Surrogate-model predictions

* C (Fd-3m), Ge occupying one C site next to an interstitial Li atom: surrogate HSE06 (remark: shallow levels aren't counted) 0/-1 level relative to the VBM 4.25 eV
* 4H-SiC (P63mc), La atom occupying a C site next to a S_C substitution: ML-estimated HSE06 binding energy (positive if they attract) (La_C(-1) + S_C(0) → La_C–S_C(-1)) 0.5 eV
* monoclinic HfO2, one P atom in place of a host O atom as a nearest neighbour of one Sc atom in place of a host Hf atom: ML-predicted HSE06 reaction energy gain for P_O(+3) + Sc_Hf(-1) → P_O–Sc_Hf(+2) 1.34 eV
* rutile GeO2, germanium vacancy next to interstitial manganese: ML-HSE06 binding energy (Fermi level at mid-gap) 5.84 eV
* wurtzite GaN, Br_N with a neighbouring V_N, q = +3: estimated HSE06 migration barrier 4.05 eV
* alpha-Al2O3 (R-3c), Cd in place of one Al atom next to a Mn atom occupying an Al site: ML-estimated HSE06 Fermi-level-dependent binding energy at the conduction band's bottom -0.7 eV
* w-AlN, complex of Ga in place of one Al atom and interstitial Cl: surrogate HSE06 binding energy evaluated at the conduction band's bottom 0.23 eV
* monoclinic ZrO2, nearest-neighbour configuration of the W_Zr substitutional defect and the Zn-on-Zr substitution: ML-estimated HSE06 (remark: shallow levels aren't counted) ε(0/-1) − E_V 3.43 eV
* β-Ga2O3 (C2/m), interstitial C next to interstitial H: ML-predicted HSE06 neutral binding energy 0.78 eV
* InGaZnO4, Co interstitial in charge state +3, ordered crystalline: estimated HSE06 activation energy for migration 1.29 eV
* diamond cubic Si, palladium at a silicon site beside substitutional gold on the silicon sublattice: ML-predicted HSE06 (remark: shallow levels aren't counted) position of the 0/-1 level above the VBM 0.6 eV
* c-BN, C on N's site next to Mg on B's site: estimated HSE06 energy released by the reaction C_N(-1) + Mg_B(-1) → C_N–Mg_B(-2) -1.83 eV
* InP (F-43m), Te on the P site paired with a P vacancy carrying total charge +2, zinc-blende: estimated r2SCAN long-range migration barrier 2.56 eV
* bixbyite In2O3, Sc on In's site next to Zn on In's site: ML-estimated HSE06 (remark: shallow levels aren't counted) 0/-1 level below the conduction band minimum 1.61 eV
* Hf0.5Zr0.5O2 in hafnia's polar orthorhombic form, with Hf and Zr in alternate (001) planes, complex of potassium in place of one zirconium atom and a Sb_Hf substitution: ML-HSE06 (remark: shallow levels aren't counted) transition level for -2/-4 relative to the VBM 4.36 eV